ML estimates for known or invented materials (not simulated directly):

Ga4TiO8 (space group C2/m) by ML-r²SCAN => direction-averaged coefficient of linear thermal expansion (CLTE) at room temperature 5.7 ×10⁻⁶ K⁻¹
CaBS<sub>3</sub>H (space group P2<sub>1</sub>/c) by ML-r2SCAN, quasi-harmonic to first order => mean linear thermal expansion coefficient at room temperature from r2SCAN 17.7 ×10⁻⁶ K⁻¹
Hf<sub>3</sub>ScN<sub>4</sub> (space group R-3m) by ML-r2SCAN, quasi-harmonic to first order => mean linear thermal expansion coefficient at room temperature from r2SCAN 6.7 ×10⁻⁶ K⁻¹
InAu<sub>5</sub>Ag<sub>3</sub> (space group C2/m) by ML-r2SCAN, quasi-harmonic to first order => mean linear thermal expansion coefficient at room temperature from r2SCAN 19.2 ×10⁻⁶ K⁻¹
HoOF (space group P4/nmm) by ML-r²SCAN => direction-averaged coefficient of linear thermal expansion (CLTE) at room temperature 12.4 ×10⁻⁶ K⁻¹
BeMg<sub>3</sub>Sb<sub>2</sub>O<sub>9</sub> (space group P6<sub>3</sub>/mmc) by ML-r²SCAN => direction-averaged coefficient of linear thermal expansion (CLTE) at room temperature 5.9 ×10⁻⁶ K⁻¹
Fe<sub>16</sub>Mg<sub>6</sub>Ge<sub>7</sub> (space group Fm-3m) by ML-r2SCAN, quasi-harmonic to first order => mean linear thermal expansion coefficient at room temperature from r2SCAN 12.2 ×10⁻⁶ K⁻¹
AlC<sub>6</sub>As (space group P6<sub>3</sub>mc) by ML-r2SCAN, quasi-harmonic to first order => mean linear thermal expansion coefficient at room temperature from r2SCAN 10.1 ×10⁻⁶ K⁻¹
TaYO<sub>4</sub> (space group I4<sub>1</sub>/amd) by ML-r2SCAN, quasi-harmonic to first order => mean linear thermal expansion coefficient at room temperature from r2SCAN 2.8 ×10⁻⁶ K⁻¹
Sr<sub>4</sub>Sc<sub>2</sub>POs<sub>3</sub>Pt<sub>4</sub> (space group C2/m) by ML-r2SCAN, quasi-harmonic to first order => mean linear thermal expansion coefficient at room temperature from r2SCAN 9.6 ×10⁻⁶ K⁻¹
Cr<sub>3</sub>ScCd<sub>2</sub>S<sub>8</sub> (space group R-3m) by ML-r2SCAN+rVV10, quasi-harmonic to first order => mean linear thermal expansion coefficient at room temperature from r2SCAN 6.4 ×10⁻⁶ K⁻¹
Be8CuNiAu8 (space group I4/mmm) by ML-r2SCAN, quasi-harmonic to first order => mean linear thermal expansion coefficient at room temperature from r2SCAN 14.1 ×10⁻⁶ K⁻¹
Co<sub>5</sub>Si (space group P4<sub>2</sub>/mnm) by ML-r2SCAN, quasi-harmonic to first order => mean linear thermal expansion coefficient at room temperature from r2SCAN 12.0 ×10⁻⁶ K⁻¹
GaMo<sub>24</sub>Si<sub>7</sub> (space group Im-3) by ML-r2SCAN, quasi-harmonic to first order => mean linear thermal expansion coefficient at room temperature from r2SCAN 6.0 ×10⁻⁶ K⁻¹
LaSi<sub>2</sub> (space group Fddd) by ML-r²SCAN => direction-averaged coefficient of linear thermal expansion (CLTE) at room temperature 13.0 ×10⁻⁶ K⁻¹
AlCo<sub>3</sub>O<sub>6</sub> (space group P-1) by ML-r²SCAN => direction-averaged coefficient of linear thermal expansion (CLTE) at room temperature 5.3 ×10⁻⁶ K⁻¹